Approximate values: calculated results with some random noise added.

Q: What is the approximate HSE06 highest transition state energy for dopant hopping for migration of the Cu_Mg–Vac_Mg pair in rock salt MgO (-2 charge state, unpaired electrons: 1) (remark: The lowest form has the vacancy as far from the guest as the definition allows, so they may repel, and be kept together only by the definition)? A: about 1.30 eV.
The approximate r2SCAN functional places the 3D migration barrier for diffusion of interstitial Sb in fluorite-type CaF2 (-1 charge state) (remark: The lowest form's or the saddle's largest moves, in the smaller cell and then in HSE06, add up to over 0.8 Å, so HSE06's value is less sure) at about 0.61 eV.
At the approximate HSE06 level, the association energy (positive means attraction) for E_F = E_v + E_g/2 for the Li_Zn–N_O pair in InGaZnO4 (P2/m, ordered alloy) is about -0.05 eV.
For the In_Si–Si_i pair in diamond cubic Si, the approximate HSE06 association energy (positive means attraction) for E_F = E_v + E_g/2 is 1.24 eV.
